ML-r2SCAN+rVV10 predicts that thallium mercury palladium selenide (Tl4HgPdSe4) (space group I-4) (at a temperature of 300 K) has a heat-capacity-weighted relative anharmonic linewidth (% of phonon frequency) of 7.90.